Within ML-RPBE, a (010)-oriented Mo₂CuSi₂ surface in Immm is found to have an E_ads(Cl) from RPBE of -1.14 eV.